Properties predicted by machine learning.

[ML-r2SCAN+rVV10 with HSE06 band edges] Mo(110) on YVO4(110) (zircon structure): ΦBn = 0.36 eV
[ML-PBEsol] Gd3Th2Mn4Fe6C10 (space group Fddd): electrical resistivity at 300 K = 100 μΩ-cm
[ML-HSE06] alpha-sodium azide, (102) surface plane, from the bulk band edges: valence band maximum below the vacuum level = 6.31 eV
[ML-r2SCAN, quasi-harmonic to first order] PbSeO3 (space group P41): r2SCAN-calculated average linear thermal expansivity at T = 300 K = 16.9 ×10⁻⁶ K⁻¹